Q: What does ML-r2SCAN+rVV10 with HSE06 band edges give for the Y5Si3(0001)/cubic GeTe(100) contact (remark: this method failed a lab check)?
A: The electron barrier is 0.30 eV.

Task: estimate the ML-r2SCAN+rVV10 with HSE06 band edges result for the Ni3Ge(110)/Bi12GeO20(110) contact (remark: this method failed a lab check).
Answer: electron barrier 1.22 eV

Task: estimate the ML-r2SCAN+rVV10 with HSE06 band edges result for the ZrSi2(001)/Bi2Te3(0001) contact (remark: this method failed a lab check).
Answer: electron barrier -0.73 eV

Q: What does ML-r2SCAN+rVV10 with HSE06 band edges give for the WSi2(101)/Al5C3N(0001) contact (remark: this method failed a lab check)?
A: The electron barrier is 0.94 eV.

Q: What does ML-r2SCAN+rVV10 with HSE06 band edges give for the Ti2AlC(0001)/CaGeN2(110) contact (remark: this method failed a lab check)?
A: The electron barrier is 1.44 eV.

Q: What does ML-r2SCAN+rVV10 with HSE06 band edges give for the Y5Ge3(0001)/Li2O(111) contact (remark: this method failed a lab check)?
A: The electron barrier is 2.56 eV.

Task: estimate the ML-r2SCAN+rVV10 with HSE06 band edges result for the WC(10-10)/SrCO3(100) contact (remark: this method failed a lab check).
Answer: electron barrier 3.63 eV

Task: estimate the ML-r2SCAN+rVV10 with HSE06 band edges result for Fd-3m Bi2Ir2O7(111) on Fm-3m MgO(100), fit 2 (remark: this method failed a lab check).
Answer: electron barrier 3.92 eV

Task: estimate the ML-r2SCAN+rVV10 with HSE06 band edges result for the Ta4N5(001)/HgF2(111) contact (remark: this method failed a lab check).
Answer: electron barrier -0.17 eV

Q: What does ML-r2SCAN+rVV10 with HSE06 band edges give for Ccce AuSn4(010) on P63/mmc BaAgP(10-10) (remark: this method failed a lab check)?
A: The electron barrier is 0.67 eV.

Q: What does ML-r2SCAN+rVV10 with HSE06 band edges give for the HfSiS(001)/MgSiO3(10-14) [R-3c] contact (remark: this method failed a lab check)?
A: The electron barrier is 3.33 eV.

Task: estimate the ML-r2SCAN+rVV10 with HSE06 band edges result for P6/mmm LaGa2(10-12) on R3m GeTe(11-20) (remark: this method failed a lab check).
Answer: electron barrier 0.44 eV

Task: estimate the ML-r2SCAN+rVV10 with HSE06 band edges result for the Fe2B(101)/BaCO3(100) contact (remark: this method failed a lab check).
Answer: electron barrier 2.60 eV

Q: What does ML-r2SCAN+rVV10 with HSE06 band edges give for the YMg(110)/InGaSb2(100) [zincblende (110)] contact (remark: this method failed a lab check)?
A: The electron barrier is -0.11 eV.

Task: estimate the ML-r2SCAN+rVV10 with HSE06 band edges result for the FePt(001)/ScF3(100) contact (remark: this method failed a lab check).
Answer: electron barrier 2.03 eV

Q: What does ML-r2SCAN+rVV10 with HSE06 band edges give for the Au(111)/cubic Lu2Si2O7(110) contact (remark: this method failed a lab check)?
A: The electron barrier is 3.56 eV.

Task: estimate the ML-r2SCAN+rVV10 with HSE06 band edges result for Pnma Ni2Si(100) on I-42m Cu2WS4(001) (remark: this method failed a lab check).
Answer: electron barrier 0.68 eV

Q: What does ML-r2SCAN+rVV10 with HSE06 band edges give for the Dy(0001)/Lu2Ge2O7(110) [C2/m] contact (remark: this method failed a lab check; 4f levels left out)?
A: The electron barrier is 0.63 eV.

Task: estimate the ML-r2SCAN+rVV10 with HSE06 band edges result for P63/mmc V2AlC(0001) on Pmc21 AlGaN2(010) [wurtzite (10-10)] (remark: this method failed a lab check).
Answer: electron barrier 1.74 eV

Q: What does ML-r2SCAN+rVV10 with HSE06 band edges give for Fddd TiGe2(010) on I-42m Cu2HgGeS4(103), fit 2 (remark: this method failed a lab check)?
A: The electron barrier is 0.33 eV.

Task: estimate the ML-r2SCAN+rVV10 with HSE06 band edges result for the TaC(100)/Th3N4(0001) contact (remark: this method failed a lab check).
Answer: electron barrier 0.66 eV

Task: estimate the ML-r2SCAN+rVV10 with HSE06 band edges result for the Ni3B(010)/GdGaO3(001) contact (remark: this method failed a lab check; 4f levels left out).
Answer: electron barrier 2.62 eV

Q: What does ML-r2SCAN+rVV10 with HSE06 band edges give for P42/mnm TaO2(100) on Fm-3m MgS(100) (remark: this method failed a lab check)?
A: The electron barrier is 1.33 eV.

Q: What does ML-r2SCAN+rVV10 with HSE06 band edges give for the Ir(110)/AgIn5Se8(001) contact (remark: this method failed a lab check)?
A: The electron barrier is 0.49 eV.

Q: What does ML-r2SCAN+rVV10 with HSE06 band edges give for the HfSi2(010)/YTaO4(010) contact (remark: this method failed a lab check)?
A: The electron barrier is 0.84 eV.

Q: What does ML-r2SCAN+rVV10 with HSE06 band edges give for the ScS(100)/SrBi2O4(100) contact (remark: this method failed a lab check)?
A: The electron barrier is 0.11 eV.

Task: estimate the ML-r2SCAN+rVV10 with HSE06 band edges result for the Cs(110)/TaON(11-1) contact (remark: this method failed a lab check).
Answer: electron barrier 0.19 eV

Q: What does ML-r2SCAN+rVV10 with HSE06 band edges give for Fm-3m HoTe(100) on Fd-3m Si(111) (remark: this method failed a lab check; 4f levels left out)?
A: The electron barrier is 0.59 eV.

Q: What does ML-r2SCAN+rVV10 with HSE06 band edges give for Pm-3m PdCu3(100) on Pnnm RuSb2(010) (remark: this method failed a lab check)?
A: The electron barrier is -0.09 eV.

Task: estimate the ML-r2SCAN+rVV10 with HSE06 band edges result for the CoSi2(111)/MgSiN2(010) contact (remark: this method failed a lab check).
Answer: electron barrier 2.60 eV

Task: estimate the ML-r2SCAN+rVV10 with HSE06 band edges result for I4/mmm MoSi2(001) on I-42d CuGaSe2(101) (remark: this method failed a lab check).
Answer: electron barrier 0.53 eV

Q: What does ML-r2SCAN+rVV10 with HSE06 band edges give for the CoSi2(111)/Pb2ZrTiO6(100) [perovskite (110)] contact (remark: this method failed a lab check)?
A: The electron barrier is 0.65 eV.